Surrogate-model predictions

Task: estimate the ML-predicted HSE06 result for vacancy-mediated Cl diffusion on the O sublattice in bixbyite Sc2O3 (Ia-3, No. 206) (triply positive).
Answer: migration barrier 1.88 eV

Task: estimate the surrogate HSE06 result for Pt_{i} diffusion in zircon-type ZrSiO4 (I4_1/amd, No. 141) (net charge 0).
Answer: migration barrier 0.59 eV

Task: estimate the ML-estimated r2SCAN result for Cr_{i} diffusion in polar orthorhombic HfO2 (Pca2_1, No. 29) (doubly positive).
Answer: migration barrier 2.37 eV

Q: What does ML-predicted HSE06 give for vacancy-mediated Sr diffusion on the Zn sublattice in wurtzite ZnO (P6_3mc, No. 186) (doubly negative)?
A: The migration barrier is 1.51 eV.